Estimates for ideal, clean interfaces

crystal	method	remark	work of separation [J/m²]
Pm-3m YZn(100) on Pnnm Zr2Se(110)	ML-r²SCAN+rVV10	-	2.72
tetragonal Ta3B2 (100)/hexagonal Mg (0001) interface	ML-r²SCAN+rVV10	-	2.52
hexagonal CuAlO2 (10-10)/cubic FeS2 (100) interface	ML-r²SCAN+rVV10	-	0.45
tetragonal Mn3Ga (001)/cubic CsAu (100) interface	ML-r²SCAN+rVV10	this method failed a lab check: work of separation	1.17